Approximate values from a learned model for possibly hypothetical materials (not simulated directly).

We ran ML-r2SCAN with HSE06's shift on amorphous Nb93Ca7 oxide (remark: a learned potential made the glass; this method failed a lab check) and found that its optical constant n at 633 nm is 2.118.
When Si0.67Ge0.33O0.724N0.85 glass is calculated with ML-r2SCAN with HSE06's shift (remark: a learned potential made the glass; this method failed a lab check), the optical constant n at 633 nm is 1.864.
When Ta78H22 glass (at.%, mass density 2.124 g cm⁻³) is calculated with ML-r2SCAN with HSE06's shift (remark: a learned potential made the glass; this method failed a lab check), the optical constant n at 633 nm is 2.650.
We ran ML-r2SCAN with HSE06's shift on (HfO2)0.74(ZrO2)0.17(WO3)0.09 glass (remark: a learned potential made the glass; this method failed a lab check) and found that its optical constant n at 633 nm is 2.108.
When C28Si27N25H20 glass (mass density 2.388 g cm⁻³) is calculated with ML-r2SCAN with HSE06's shift (remark: a learned potential made the glass; this method failed a lab check), the optical constant n at 633 nm is 2.219.
We ran ML-r2SCAN with HSE06's shift on (Ta2O5)0.439(HfO2)0.561 glass (remark: a learned potential made the glass; this method failed a lab check) and found that its optical constant n at 633 nm is 2.098.
When (HfO2)0.469(MgO)0.389(Al2O3)0.143 glass is calculated with ML-r2SCAN with HSE06's shift (remark: a learned potential made the glass; this method failed a lab check), the optical constant n at 633 nm is 1.881.
When In2O3–ZnO–Ga2O3 glass (32.6 mol% In2O3, 48.5 mol% ZnO, 18.9 mol% Ga2O3) is calculated with ML-r2SCAN with HSE06's shift (remark: a learned potential made the glass; this method failed a lab check), the optical constant n at 633 nm is 2.064.
When amorphous Sn46Al27Ga27 oxide is calculated with ML-r2SCAN with HSE06's shift (remark: a learned potential made the glass; this method failed a lab check), the optical constant n at 633 nm is 1.937.
We ran ML-r2SCAN with HSE06's shift on amorphous Si69N31 at 2.332 g/cm³ (remark: a learned potential made the glass; this method failed a lab check) and found that its optical constant n at 633 nm is 3.32.
We ran ML-r2SCAN with HSE06's shift on amorphous Hf35W34Mg31 oxide (remark: a learned potential made the glass; this method failed a lab check) and found that its optical constant n at 633 nm is 1.946.
When (TiO2)0.56(SiO2)0.44 glass is calculated with ML-r2SCAN with HSE06's shift (remark: a learned potential made the glass; this method failed a lab check), the optical constant n at 633 nm is 1.907.
We ran ML-r2SCAN with HSE06's shift on amorphous Zn72S20W8 oxide (remark: a learned potential made the glass; this method failed a lab check) and found that its optical constant n at 633 nm is 1.863.
When amorphous Se60Ge31Zn9 oxide is calculated with ML-r2SCAN with HSE06's shift (remark: a learned potential made the glass; this method failed a lab check), the optical constant n at 633 nm is 1.818.
When (SiO2)0.99(B2O3)0.01 glass is calculated with ML-r2SCAN with HSE06's shift (remark: a learned potential made the glass; this method failed a lab check), the optical constant n at 633 nm is 1.468.
We ran ML-r2SCAN with HSE06's shift on amorphous Zr66Si20Y14 oxide (remark: a learned potential made the glass; this method failed a lab check) and found that its optical constant n at 633 nm is 2.034.